Surrogate-model predictions

Q: What does ML-predicted r2SCAN+rVV10 give for P6/mmm YB2(10-11) on Pm-3m CuAu3(110)?
A: The work of interfacial separation is 2.86 J/m².

Q: What does ML-predicted r2SCAN+rVV10 give for TiSi(210) [Pnma] on a HfZrO₄(001) [P2₁] [ferroelectric hafnia (100)] substrate (remark: this method failed a lab check: work of separation)?
A: The work of interfacial separation is 1.9 J/m².

Task: estimate the ML-predicted r2SCAN+rVV10 result for AlN(0001)B [P6₃mc] on a 6H SiC(0001)A substrate.
Answer: work of interfacial separation 7.13 J/m²

Q: What does ML-predicted r2SCAN+rVV10 give for TaS₃(102̄) [P2₁/m] on a Cu(111) [Fm3̄m] substrate?
A: The work of interfacial separation is 1.03 J/m².

Task: estimate the ML-predicted r2SCAN+rVV10 result for P6/mmm NdGa2(10-11) on Pbca ZnSb(010) (remark: this method failed a lab check: work of separation).
Answer: work of interfacial separation 1.41 J/m²

Q: What does ML-predicted r2SCAN+rVV10 give for Fm-3m Al(111) on I4/mcm Ni2B(110)?
A: The work of interfacial separation is 4.26 J/m².

Task: estimate the ML-predicted r2SCAN+rVV10 result for Re(0001) [P6₃/mmc] on an In(101) [I4/mmm] substrate.
Answer: work of interfacial separation 2.88 J/m²

Task: estimate the ML-predicted r2SCAN+rVV10 result for Fd-3m HfMo2(100) on Ibam Ti6Ge5(010).
Answer: work of interfacial separation 3.81 J/m²

Task: estimate the ML-predicted r2SCAN+rVV10 result for Ta(111) [Im3̄m] on an AlAs(111)A [F4̄3m] substrate (remark: this method failed a lab check: work of separation).
Answer: work of interfacial separation 3.4 J/m²

Task: estimate the ML-predicted r2SCAN+rVV10 result for Cs₂PbCl₆(100) [Fm3̄m] on an AlN(112̄0) [P6₃mc] substrate.
Answer: work of interfacial separation 0.38 J/m²

Task: estimate the ML-predicted r2SCAN+rVV10 result for Au(111) on top of Al-terminated 211 MAX-structured V₂AlC(0001) (remark: this method has passed no lab check, and failed one on pairs that react).
Answer: work of separation (WoS) 3.01 J/m²

Q: What does ML-predicted r2SCAN+rVV10 give for Tc(101̄0) [P6₃/mmc] on a ThP(100) [Fm3̄m] substrate?
A: The work of interfacial separation is 2.88 J/m².

Task: estimate the ML-predicted r2SCAN+rVV10 result for Ni₃B(010) [Pnma] on a CaBr₂(010) [Pnnm] substrate (remark: this method failed a lab check: work of separation).
Answer: work of interfacial separation 1.07 J/m²

Task: estimate the ML-predicted r2SCAN+rVV10 result for TiRe(100) [Pm3̄m] on a C(100) [Fd3̄m] substrate (remark: this method failed a lab check: work of separation).
Answer: work of interfacial separation 4.33 J/m²

Q: What does ML-predicted r2SCAN+rVV10 give for TaP(103) [I4₁md] on a ScNi₂(110) [Fd3̄m] substrate?
A: The work of interfacial separation is 3.61 J/m².

Task: estimate the ML-predicted r2SCAN+rVV10 result for Im-3m Na(110) on Fm-3m Mg2Sn(111) (remark: this method failed a lab check: work of separation).
Answer: work of interfacial separation 0.62 J/m²

Task: estimate the ML-predicted r2SCAN+rVV10 result for SrBi₂O₄(100) [C2/m] on a ZrO₂(001) [P4₂/nmc] substrate.
Answer: work of interfacial separation 0.51 J/m²

Q: What does ML-predicted r2SCAN+rVV10 give for PtIn₂(110) [Fm3̄m] on a Ta₅Si₃(110) [I4/mcm] substrate?
A: The work of interfacial separation is 3.15 J/m².

Q: What does ML-predicted r2SCAN+rVV10 give for Pmn21 WTe2(001) on Pnnm OsAs2(010) (remark: this method failed a lab check: work of separation)?
A: The work of interfacial separation is 0.42 J/m².

Task: estimate the ML-predicted r2SCAN+rVV10 result for Pnnm CuSe2(001) on P63/mmc Ti2GaN(0001).
Answer: work of interfacial separation 4.22 J/m²

Q: What does ML-predicted r2SCAN+rVV10 give for Pm-3m SrMg(100) on P-3m1 Ni2In3(10-10)?
A: The work of interfacial separation is 2.39 J/m².

Task: estimate the ML-predicted r2SCAN+rVV10 result for Ta₂AlC(0001) [P6₃/mmc] on an Al₂O₃(0001) [R3̄c] substrate (remark: this method failed a lab check: work of separation).
Answer: work of interfacial separation 1.49 J/m²

Q: What does ML-predicted r2SCAN+rVV10 give for PbO(100) [Pbcm] on a ZnF₂(101) [P4₂/mnm] substrate?
A: The work of interfacial separation is 0.41 J/m².

Task: estimate the ML-predicted r2SCAN+rVV10 result for Ta₂N(0001) [P3̄1m] on a BN(111)A [F4̄3m] substrate (remark: this method failed a lab check: work of separation).
Answer: work of interfacial separation 5.03 J/m²